Surrogate-model predictions

Te at a Si site beside Mo in place of one Si atom in 3C-SiC was studied in ML-predicted HSE06, where its binding energy (positive if they attract) (Fermi level at the conduction band's bottom) equals 0.38 eV.
Within ML-predicted HSE06, C on O's site next to Cd on Hf's site in monoclinic HfO2 (space group P21/c) is found to have a complex binding energy, C_O(-2) + Cd_Hf(-2) → C_O–Cd_Hf(-4) of -1.04 eV.